Q: What does ML-r2SCAN meta-GGA give for Sn$_{6}$Mn$_{6}$Tm [P6/mmm, no. 191]?
A: The ρ$_{0λ}$ along the best axis is 16.9 ×10⁻¹⁶ Ω m².

Q: What does ML-r2SCAN meta-GGA give for Ir$_{3}$Cr$_{2}$Ti [Pmma, no. 51]?
A: The ρ$_{0λ}$ along the best axis is 12.1 ×10⁻¹⁶ Ω m².

Q: What does ML-r2SCAN meta-GGA give for Zr2MnV7Co2Au [P4/mbm]?
A: The ρ$_{0λ}$ along the best axis is 15.0 ×10⁻¹⁶ Ω m².

Task: estimate the ML-r2SCAN meta-GGA result for CoZrSi$_{3}$ [Cmmm, no. 65].
Answer: ρ$_{0λ}$ along the best axis 14.1 ×10⁻¹⁶ Ω m²

Q: What does ML-r2SCAN meta-GGA give for Ga$_{6}$VLa [P4/mmm, no. 123]?
A: The ρ$_{0λ}$ along the best axis is 20.5 ×10⁻¹⁶ Ω m².

Q: What does ML-r2SCAN meta-GGA give for GaTi$_{2}$Hf [P4/mmm, no. 123]?
A: The ρ$_{0λ}$ along the best axis is 16.0 ×10⁻¹⁶ Ω m².

Q: What does ML-r2SCAN meta-GGA give for rhombohedral intermetallic V2IrZn [R-3m]?
A: The ρ$_{0λ}$ along the best axis is 13.5 ×10⁻¹⁶ Ω m².

Q: What does ML-r2SCAN meta-GGA give for HoCo2B2 [C2/c]?
A: The ρ$_{0λ}$ along the best axis is 23.0 ×10⁻¹⁶ Ω m².

Q: What does ML-r2SCAN meta-GGA give for SrNiSn [P21/c]?
A: The ρ$_{0λ}$ along the best axis is 35.3 ×10⁻¹⁶ Ω m².

Task: estimate the ML-r2SCAN meta-GGA result for Zn$_{5}$Ag [Cmmm, no. 65].
Answer: ρ$_{0λ}$ along the best axis 7.7 ×10⁻¹⁶ Ω m²

Q: What does ML-r2SCAN meta-GGA give for CdSc$_{5}$Te$_{2}$AsS$_{4}$ [Cm, no. 8]?
A: The ρ$_{0λ}$ along the best axis is 36.1 ×10⁻¹⁶ Ω m².

Task: estimate the ML-r2SCAN meta-GGA result for AgSn [Cmcm].
Answer: ρ$_{0λ}$ along the best axis 9.0 ×10⁻¹⁶ Ω m²

Q: What does ML-r2SCAN meta-GGA give for In$_{4}$PtPdBa$_{2}$ [Amm2, no. 38]?
A: The ρ$_{0λ}$ along the best axis is 18.9 ×10⁻¹⁶ Ω m².

Task: estimate the ML-r2SCAN meta-GGA result for Zn$_{2}$Pd$_{6}$Mn [Fmmm, no. 69].
Answer: ρ$_{0λ}$ along the best axis 11.7 ×10⁻¹⁶ Ω m²

Q: What does ML-r2SCAN meta-GGA give for In$_{2}$ZnNiSr$_{2}$ [P1, no. 1]?
A: The ρ$_{0λ}$ along the best axis is 15.6 ×10⁻¹⁶ Ω m².

Task: estimate the ML-r2SCAN meta-GGA result for Os$_{2}$Na$_{3}$Sb$_{5}$ [Cmcm, no. 63].
Answer: ρ$_{0λ}$ along the best axis 27.1 ×10⁻¹⁶ Ω m²

Task: estimate the ML-r2SCAN meta-GGA result for Mn2Rh2Ni2InAl [P-4m2].
Answer: ρ$_{0λ}$ along the best axis 12.4 ×10⁻¹⁶ Ω m²

Q: What does ML-r2SCAN meta-GGA give for Sr$_{2}$SiPdRu$_{3}$Au$_{2}$ [R-3m, no. 166]?
A: The ρ$_{0λ}$ along the best axis is 15.2 ×10⁻¹⁶ Ω m².

Task: estimate the ML-r²SCAN+rVV10 result for AgCu$_{7}$CaSe$_{6}$ [R3m, no. 160].
Answer: ρ$_{0λ}$ along the best axis 32.1 ×10⁻¹⁶ Ω m²

Q: What does ML-r2SCAN meta-GGA give for Mg$_{2}$BiAg [P2$_{1}$/m, no. 11]?
A: The ρ$_{0λ}$ along the best axis is 17.4 ×10⁻¹⁶ Ω m².

Task: estimate the ML-r2SCAN meta-GGA result for Au$_{7}$Ir$_{3}$SnPaSr$_{2}$ [P-3m1, no. 164].
Answer: ρ$_{0λ}$ along the best axis 17.4 ×10⁻¹⁶ Ω m²

Task: estimate the ML-r2SCAN meta-GGA result for LaNb2Ge2 [P4/nmm].
Answer: ρ$_{0λ}$ along the best axis 17.2 ×10⁻¹⁶ Ω m²

Q: What does ML-r2SCAN meta-GGA give for CaRh3GeSn [P4/mmm]?
A: The ρ$_{0λ}$ along the best axis is 10.9 ×10⁻¹⁶ Ω m².

Q: What does ML-r²SCAN+rVV10 give for tetragonal TaCrSn6Te6Se6 [No. 123]?
A: The ρ$_{0λ}$ along the best axis is 46.5 ×10⁻¹⁶ Ω m².